{"formula": "InAs/ZnxMg1−xSe (x = 0.3125) heterostructure grown on InAs(110)", "xc": "ML-HSE06 + spin-orbit coupling", "remark": "this method failed a lab check", "valence-band offset (InAs minus Zn0.3125Mg0.6875Se) [eV]": 1.37}
{"formula": "InMgSSe", "sg": "I212121, orthorhombic", "case": "vacancy on the magnesium sublattice", "xc": "ML-DD-RSH-CAM", "remark": "further charges may be stable", "acceptor level (0/1-) above E_v [eV]": 0.88}
{"formula": "Al12Pd3Rh2Sc5", "sg": "R3m, rhombohedral", "xc": "ML-r²SCAN", "shear modulus μ [GPa]": 72}
{"formula": "ordered CsGaTe0.5Se1.5", "sg": "P41, tetragonal", "xc": "ML-r2SCAN+rVV10", "estimated E_g [eV]": 2.46}